Sr5Ga5Zn in No. 187
functional: ML-r²SCAN
estimated band gap including spin-orbit coupling: 0.00 eV

Mg4TeO3 in No. 160
functional: ML-r2SCAN+rVV10
vibrational free energy at 100 K: 58.3 meV atom⁻¹